Estimates, from a fitted model

Columns: ML-estimated highest phonon frequency [cm⁻¹]; ML-estimated heat of formation [eV/atom]
K2 Ni1 O8 W2: 965 -2.15
Gd2 Ni1 O4: 677 -3.02
NdCuGe: 227 -0.71
Ag1 Br6 Cs2 Tb1: 192 -1.89
Al3 Mg4 Na1 P6: 444 -0.77
Zr3Dy6PtO17: 757 -3.52
Ag6 Ga2 S14 Si3 Zn2: 558 -0.66
CdFe4MoO10: 825 -1.70
Ba2 F11 K3 Ni2: 487 -3.15
Ca1 K2 O8 W2: 941 -2.53
Bi2 Br1 F1 Te2: 221 -0.77
Cl1 Ge2 O8 Y3: 869 -3.05
Ca1 Cu3 O12 Sn4: 711 -1.77
As2 Pd3 S8: 482 -0.27
ZrTe1.3S0.7: 312 -1.29
P63/m O3N8: 2265 0.31
GaRbSe2: 273 -1.12
F3 O2 Zr2: 681 -3.79
K2 N2 Pd1: 1064 -0.20
B2 Be2 Ca1 O6: 1431 -3.04
La1 O5 Sr2 Y1: 612 -3.49
La2Li0.6Cu0.4O4: 655 -3.16
Ag3 Cs4 Sb6 Se20 Ta3: 260 -0.62
cubic K2Ce0.03In0.97AgF6 (Fm-3m, cubic): 525 -2.57